| crystal | method | remark | mean bond length [Å] |
|---|---|---|---|
| Ta₂O₅–BaO–Al₂O₃ glass (36.8 mol% Ta₂O₅, 49.6 mol% BaO, 13.5 mol% Al₂O₃) | ML-r²SCAN+rVV10 | a learned potential made the glass | 2.305 |
| amorphous Ga74Ti26 | ML-r2SCAN | a learned potential made the glass | 2.663 |
| ZrO₂–HfO₂–Sc₂O₃ glass (55.7 mol% ZrO₂, 30.7 mol% HfO₂, 13.6 mol% Sc₂O₃) | ML-r²SCAN+rVV10 | a learned potential made the glass | 2.120 |
| Ta₂O₅–MgO–TiO₂ glass (24.2 mol% Ta₂O₅, 42.2 mol% MgO, 33.5 mol% TiO₂) | ML-r²SCAN+rVV10 | a learned potential made the glass | 1.988 |
| Si₀.₈₄Al₀.₁₆O₁.₆₂N₀.₂ glass | ML-r²SCAN+rVV10 | a learned potential made the glass | 1.658 |
| SnO₂–In₂O₃–HfO₂ glass (74.3 mol% SnO₂, 14.3 mol% In₂O₃, 11.4 mol% HfO₂) | ML-r²SCAN+rVV10 | a learned potential made the glass | 2.094 |
| non-crystalline Zr₇₆Hf₁₉Si₅ (at.%) | ML-r2SCAN | a learned potential made the glass | 3.175 |
| amorphous Hf52Ni48 | ML-r2SCAN | a learned potential made the glass | 2.830 |
| ZnO–SnO₂–SiO₂ glass (60 mol% ZnO, 24 mol% SnO₂, 16 mol% SiO₂) | ML-r²SCAN+rVV10 | a learned potential made the glass | 1.963 |
| non-crystalline Fe₇₈Co₆B₁₆ (at.%) | ML-r2SCAN | a learned potential made the glass | 2.493 |
| ZnO–GeO₂–In₂O₃–Ga₂O₃ glass (56.8 mol% ZnO, 29.5 mol% GeO₂, 8 mol% In₂O₃, 5.7 mol% Ga₂O₃) | ML-r²SCAN+rVV10 | a learned potential made the glass | 1.958 |
| Pt₂₅B₆₃H₁₂ glass (at.%, ρ = 2.129 g/cm³) | ML-r²SCAN+rVV10 | a learned potential made the glass | 1.968 |
| Ta₂O₅–Ga₂O₃ glass (96 mol% Ta₂O₅, 4 mol% Ga₂O₃) | ML-r²SCAN+rVV10 | a learned potential made the glass | 1.953 |
| Ge₄Te₁₈S₇₈ glass (at.%) | ML-r²SCAN+rVV10 | a learned potential made the glass | 2.246 |
| Ti₁₀P₁₄Te₄₇Se₂₉ glass (at.%) | ML-r²SCAN+rVV10 | a learned potential made the glass | 2.556 |
| BaO-ZnO glass (molar ratio 55:45) | ML-r²SCAN+rVV10 | a learned potential made the glass | 2.463 |
| Al₀.₅₈Zr₀.₂₆La₀.₀₉Y₀.₀₇O₀.₀₈N₁.₀₃ glass | ML-r²SCAN+rVV10 | a learned potential made the glass | 2.113 |
| amorphous N46B47H7 at 2.449 g/cm³ | ML-r²SCAN+rVV10 | a learned potential made the glass | 1.499 |
| amorphous Ba66Zr34 oxide | ML-r²SCAN+rVV10 | a learned potential made the glass | 2.527 |
| amorphous Zn33Sn24Te22Ge21 oxide | ML-r²SCAN+rVV10 | a learned potential made the glass | 1.965 |
| Ta₂O₅–GeO₂ glass (68.1 mol% Ta₂O₅, 31.9 mol% GeO₂) | ML-r²SCAN+rVV10 | a learned potential made the glass | 1.922 |
| non-crystalline Fe₆₀Co₁₅B₇P₁₈ (at.%) | ML-r2SCAN | a learned potential made the glass | 2.511 |
| Ti₂₅Si₆₄B₁₁ glass (at.%, ρ = 2.314 g/cm³) | ML-r²SCAN+rVV10 | a learned potential made the glass | 2.247 |
| amorphous Si77La14Ti9 oxide | ML-r²SCAN+rVV10 | a learned potential made the glass | 1.823 |